Q: What does ML-r²SCAN give for amorphous Si0.77Y0.17Al0.06O1.885 (remark: a learned potential made the glass)?
A: The E_form is -3.1 eV per atom.

Q: What does ML-r2SCAN+D3 give for amorphous Ga0.12Ge0.32Se0.2S0.36 (remark: a learned potential made the glass)?
A: The E_form is -0.3 eV per atom.

Task: estimate the ML-r²SCAN result for amorphous Sr51Si49 oxynitride with 33% N (remark: a learned potential made the glass).
Answer: E_form -2.5 eV per atom

Q: What does ML-r2SCAN+D3 give for amorphous Ge14Sb6Se80 (remark: a learned potential made the glass)?
A: The E_form is -0.1 eV per atom.

Q: What does ML-r2SCAN+D3 give for amorphous Ge0.17Si0.26As0.18Se0.39 (remark: a learned potential made the glass)?
A: The E_form is -0.1 eV per atom.

Task: estimate the ML-r²SCAN result for amorphous SiMgOxNy (Si:Mg = 54:46, O:N = 69:31) (remark: a learned potential made the glass).
Answer: E_form -2.3 eV per atom

Task: estimate the ML-r²SCAN result for amorphous SiMgYOxNy (Si:Mg:Y = 61:20:19, O:N = 64:36) (remark: a learned potential made the glass).
Answer: E_form -2.4 eV per atom

Task: estimate the ML-r²SCAN result for amorphous Sr0.44Al0.3Si0.26O1.41 (remark: a learned potential made the glass).
Answer: E_form -3.2 eV per atom

Q: What does ML-r²SCAN give for amorphous Al0.51Si0.45Ti0.04O1.745 (remark: a learned potential made the glass)?
A: The E_form is -3.0 eV per atom.

Task: estimate the ML-r2SCAN+D3 result for amorphous Si0.06As0.04Sb0.14Te0.76 (remark: a learned potential made the glass).
Answer: E_form 0.1 eV per atom

Task: estimate the ML-r²SCAN result for amorphous Ta44Si32Mg24 oxynitride with 15% N (remark: a learned potential made the glass).
Answer: E_form -2.6 eV per atom

Task: estimate the ML-r²SCAN result for amorphous As92La8 oxynitride with 27% N (remark: a learned potential made the glass).
Answer: E_form -1.5 eV per atom

Task: estimate the ML-r²SCAN result for amorphous Sb57La43 oxide (remark: a learned potential made the glass).
Answer: E_form -2.5 eV per atom

Q: What does ML-r²SCAN give for amorphous Mg47As27Al15Y11 oxide (remark: a learned potential made the glass)?
A: The E_form is -2.8 eV per atom.

Q: What does ML-r²SCAN give for amorphous SiHfOxNy (Si:Hf = 81:19, O:N = 95:5) (remark: a learned potential made the glass)?
A: The E_form is -2.9 eV per atom.

Task: estimate the ML-r²SCAN result for amorphous Au70Y30 oxynitride with 5% N (remark: a learned potential made the glass).
Answer: E_form -1.7 eV per atom

Task: estimate the ML-r2SCAN+D3 result for amorphous Ge0.25Si0.03Se0.72 (remark: a learned potential made the glass).
Answer: E_form -0.2 eV per atom

Task: estimate the ML-r2SCAN+D3 result for amorphous Ga0.14Si0.3Te0.56 (remark: a learned potential made the glass).
Answer: E_form -0.1 eV per atom

Task: estimate the ML-r²SCAN result for amorphous Si0.51Sr0.36Al0.13O1.575 (remark: a learned potential made the glass).
Answer: E_form -3.1 eV per atom

Q: What does ML-r2SCAN+D3 give for amorphous Ge0.17Sb0.1S0.73 (remark: a learned potential made the glass)?
A: The E_form is -0.2 eV per atom.

Q: What does ML-r²SCAN give for amorphous SiAlOxNy (Si:Al = 58:42, O:N = 71:29) (remark: a learned potential made the glass)?
A: The E_form is -2.4 eV per atom.

Task: estimate the ML-r2SCAN+D3 result for amorphous Ge44Al17Se30As9 (remark: a learned potential made the glass).
Answer: E_form -0.3 eV per atom

Task: estimate the ML-r2SCAN+D3 result for amorphous Sb0.35Te0.53S0.12 (remark: a learned potential made the glass).
Answer: E_form 0.0 eV per atom

Q: What does ML-r2SCAN+D3 give for amorphous Y0.1Ge0.25Se0.23S0.42 (remark: a learned potential made the glass)?
A: The E_form is -0.5 eV per atom.

Task: estimate the ML-r²SCAN result for amorphous AlYOxNy (Al:Y = 53:47, O:N = 73:27) (remark: a learned potential made the glass).
Answer: E_form -2.8 eV per atom

Q: What does ML-r2SCAN+D3 give for amorphous Ge0.2Si0.15Se0.65 (remark: a learned potential made the glass)?
A: The E_form is -0.3 eV per atom.

Q: What does ML-r2SCAN+D3 give for amorphous Ga0.08Ge0.11Se0.81 (remark: a learned potential made the glass)?
A: The E_form is -0.1 eV per atom.

Task: estimate the ML-r2SCAN+D3 result for amorphous Ga0.14Ge0.32Sb0.54 (remark: a learned potential made the glass).
Answer: E_form -0.1 eV per atom

Task: estimate the ML-r²SCAN result for amorphous La0.82Al0.13Si0.05O1.525 (remark: a learned potential made the glass).
Answer: E_form -3.4 eV per atom

Task: estimate the ML-r2SCAN+D3 result for amorphous Ge0.2Se0.55S0.25 (remark: a learned potential made the glass).
Answer: E_form -0.1 eV per atom

Q: What does ML-r²SCAN give for amorphous Si38Ta36Au15Y11 oxide (remark: a learned potential made the glass)?
A: The E_form is -2.8 eV per atom.

Task: estimate the ML-r²SCAN result for amorphous SiInTaOxNy (Si:In:Ta = 66:29:5, O:N = 70:30) (remark: a learned potential made the glass).
Answer: E_form -2.1 eV per atom